Estimated by a model fitted to DFT

Q: What does ML-r2SCAN+rVV10 give for beryllium selenide (100) with a tantalum monoboride (010) overlayer (remark: this method failed a lab check: work of separation)?
A: The work of separation is 2.58 J/m².

Task: estimate the ML-r2SCAN+rVV10 result for thorium mononitride (110) with a copper(111) overlayer.
Answer: work of separation 2.28 J/m²

Q: What does ML-r2SCAN+rVV10 give for AlB2-type yttrium disilicide (11-20) with a dirhodium phosphide (110) overlayer?
A: The work of separation is 2.68 J/m².

Task: estimate the ML-r2SCAN+rVV10 result for LaZn5(10-10) with a tantalum digermanide (10-11) overlayer.
Answer: work of separation 2.67 J/m²

Task: estimate the ML-r2SCAN+rVV10 result for P6/mmm LaZn5(10-10) on R-3c AlF3(11-20) (remark: this method failed a lab check: work of separation).
Answer: work of separation 1.07 J/m²

Task: estimate the ML-r2SCAN+rVV10 result for Fm-3m VH2(111) on R-3 NiTiO3(0001) (remark: this method failed a lab check: work of separation).
Answer: work of separation 1.88 J/m²

Task: estimate the ML-r2SCAN+rVV10 result for FeNi3(110) with a Ba2Nb5O9(001) overlayer.
Answer: work of separation 2.21 J/m²

Q: What does ML-r2SCAN+rVV10 give for cubic carbon(100) with a niobium(111) overlayer (remark: this method failed a lab check: work of separation)?
A: The work of separation is 5.52 J/m².

Task: estimate the ML-r2SCAN+rVV10 result for BaO2H2(001) with a bismuth telluride (0001) overlayer.
Answer: work of separation 0.28 J/m²

Task: estimate the ML-r2SCAN+rVV10 result for nickel(001) on an orthorhombic perovskite-structured calcium titanate (100) substrate (remark: this method failed a lab check: a work of adhesion's change between two substrates).
Answer: work of separation 1.51 J/m²

Q: What does ML-r2SCAN+rVV10 give for molybdenum mononitride (10-10) with an iron(110) overlayer?
A: The work of separation is 4.2 J/m².

Task: estimate the ML-r2SCAN+rVV10 result for palladium silicide (11-21) with an iridium(111) overlayer.
Answer: work of separation 4.3 J/m²

Task: estimate the ML-r2SCAN+rVV10 result for Hf(0001) on SiC(10−10) (4H structure) (remark: this method failed its lab check).
Answer: work of separation 4.21 J/m²

Q: What does ML-r2SCAN+rVV10 give for germanium(111) with a LaCu2(10-10) overlayer (remark: this method failed a lab check: work of separation)?
A: The work of separation is 2.34 J/m².

Task: estimate the ML-r2SCAN+rVV10 result for Pbcn FeAl3Si2(100) on Pa-3 PdAs2(100).
Answer: work of separation 1.67 J/m²

Task: estimate the ML-r2SCAN+rVV10 result for P63/mmc Hf3Al3C5(0001) on Cmcm CrB(010).
Answer: work of separation 4.07 J/m²